ML estimates for possibly hypothetical materials (not calculations)

orthorhombic GeTe (space group Pnma, no. 62) was studied in ML-HSE06, on the structure from r2SCAN+rVV10, where its ε_∞ (HSE06) equals 17.
monoclinic AgFeSe2O8 (space group C2/m, no. 12) was studied in ML-r2SCAN+U and HSE06, where its electronic dielectric constant equals 3.5.
orthorhombic MgSi2O5 (space group Pbcn, no. 60) was studied in ML-r2SCAN and HSE06, where its electronic dielectric constant equals 2.4.
orthorhombic Be3Ti2Ca4Te7O4 (space group Cmc21, no. 36) was studied in ML-HSEsol, where its electronic dielectric constant equals 7.3.